Output of a DFT surrogate (not simulated directly).

Sc₄CNS₂ [P2/m, no. 10] was studied in ML-DFT-r2SCAN, where its lowest plasma frequency equals 3.47 eV.
Within ML-DFT-r2SCAN, V9InSn2 [P4/mmm] is found to have a lowest plasma frequency of 1.24 eV.
Within ML-DFT-r2SCAN, MoCrPt [Imma, no. 74] is found to have a lowest plasma frequency of 2.70 eV.
Within ML-DFT-r2SCAN, Y₃Ni₇Rh₂ [R3̄m, no. 166] is found to have a lowest plasma frequency of 2.35 eV.
Within ML-DFT-r2SCAN, Ba₂GeZn₃Al₄ [P4̄m2, no. 115] is found to have a lowest plasma frequency of 2.57 eV.
Within ML-DFT-r2SCAN, CaCoGaGe [Amm2, no. 38] is found to have a lowest plasma frequency of 2.16 eV.
Within ML-DFT-r2SCAN, Sr₈PdAu₂N [Cmmm, no. 65] is found to have a lowest plasma frequency of 1.82 eV.
Within ML-DFT-r2SCAN, Sc₄MgHg₃ [Pmmm, no. 47] is found to have a lowest plasma frequency of 2.95 eV.
Ge10Al3Sb3 [P-62m] was studied in ML-DFT-r2SCAN, where its lowest plasma frequency equals 0.79 eV.
Within ML-DFT-r2SCAN, MnCo₂Ir₃Rh₂ [I4̄2m, no. 121] is found to have a lowest plasma frequency of 3.13 eV.
Within ML-DFT-r2SCAN, Mg₄Pd₂Cu [R3̄m, no. 166] is found to have a lowest plasma frequency of 5.76 eV.
LaAu₃Si [P321, no. 150] was studied in ML-DFT-r2SCAN, where its lowest plasma frequency equals 3.26 eV.
Y₆Al₃Ni₁₆Ag₈Au₃ [R3m, no. 160] was studied in ML-DFT-r2SCAN, where its lowest plasma frequency equals 2.60 eV.
Within ML-DFT-r2SCAN, Mg₄RhAg₂In [R3̄m, no. 166] is found to have a lowest plasma frequency of 5.64 eV.
Within ML-DFT-r2SCAN, ReORh₄Ga₂ [P4/mmm, no. 123] is found to have a lowest plasma frequency of 2.39 eV.
Within ML-DFT-r2SCAN, Y₂MnInC [P4/mmm, no. 123] is found to have a lowest plasma frequency of 2.75 eV.
Gd₅Ir₄ [Pnma, no. 62] was studied in ML-DFT-r2SCAN, where its lowest plasma frequency equals 1.82 eV.
CaMg2Au3 [P4/mmm] was studied in ML-DFT-r2SCAN, where its lowest plasma frequency equals 6.27 eV.
Au₃Sb₂Ga [Imm2, no. 44] was studied in ML-DFT-r2SCAN, where its lowest plasma frequency equals 5.56 eV.
Within ML-DFT-r2SCAN, V3RhAl [P-1] is found to have a lowest plasma frequency of 1.77 eV.
CuSnSbS4 [Imma] was studied in ML-DFT-r2SCAN, where its lowest plasma frequency equals 1.21 eV.
Y₁₃Mg₂ [C2/m, no. 12] was studied in ML-DFT-r2SCAN, where its lowest plasma frequency equals 1.09 eV.
LaTi₄Pd₂ [I4₁/amd, no. 141] was studied in ML-DFT-r2SCAN, where its lowest plasma frequency equals 1.74 eV.
Within ML-r²SCAN+rVV10, La₄PTe₂Se [P2/m, no. 10] is found to have a lowest plasma frequency of 2.23 eV.
Within ML-DFT-r2SCAN, Ca₆Al₆Cu₄Ir₂Pd₃ [I4mm, no. 107] is found to have a lowest plasma frequency of 2.24 eV.
Within ML-DFT-r2SCAN, SrLaGePd₅ [I4mm, no. 107] is found to have a lowest plasma frequency of 2.75 eV.
Zr₄ZnGeC₂ [P6̄m2, no. 187] was studied in ML-DFT-r2SCAN, where its lowest plasma frequency equals 1.76 eV.
Sr2CdRh4Ge3 [P-4m2] was studied in ML-DFT-r2SCAN, where its lowest plasma frequency equals 3.14 eV.
Ag₃Se₂As₂ [P2₁/c, no. 14] was studied in ML-DFT-r2SCAN, where its lowest plasma frequency equals 1.32 eV.
AgGa [P2₁/m, no. 11] was studied in ML-DFT-r2SCAN, where its lowest plasma frequency equals 6.06 eV.
Within ML-DFT-r2SCAN, ZrFeNi₄Zn₂ [P4/mmm, no. 123] is found to have a lowest plasma frequency of 2.79 eV.
Within ML-DFT-r2SCAN, ScZn₂Ni [I4/mmm, no. 139] is found to have a lowest plasma frequency of 4.51 eV.